Calculated results with some random noise added

{"formula": "α-Al2O3", "case": "La substituting for Al next to the C_Al substitutional defect", "xc": "approximate HSE06", "energy lowering upon pairing, C_Al(0) + La_Al(0) → C_Al–La_Al(0) [eV]": 1.22}